ML-r2SCAN meta-GGA predicts that orthorhombic CuRhGeS$_4$ (space group Imma) has a predicted bandgap of 0.72 eV.
ML-r2SCAN+rVV10 predicts that monoclinic (C$_4$N$_4$S$_4$Ti$_2$)(PF$_6$) (space group C2/c) has an average electron effective mass of 9.0 m₀.
ML-HSE06 hybrid DFT predicts that orthorhombic CoFe$_2$Te$_3$ (space group Imm2) has a predicted bandgap of 1.43 eV.
ML-r2SCAN+rVV10 gives an AuIn$_2$(111) contact to ML Bi$_2$Te$_3$ an unrelaxed work of separation W$_{sep}$ of 0.49 J/m².
ML-HSE06 hybrid DFT predicts that the (001) facet of orthorhombic CdSc$_2$O$_4$ (space group Pnma) (from the bulk band edges) has an IP of 7.14 eV.
ML-r2SCAN meta-GGA gives monoclinic La$_2$Sc$_3$SiNi$_4$ (space group C2/c) a modulus of elasticity in shear of 22.2 GPa.
ML-r2SCAN+rVV10 gives monoclinic K$_2$H$_2$Te (space group C2/c) a hole effective mass of 3.7 m₀.
ML-r2SCAN+rVV10 predicts that tetragonal Mg$_3$SnTe$_4$ (space group I-42m) has a hole effective mass of 0.73 m₀.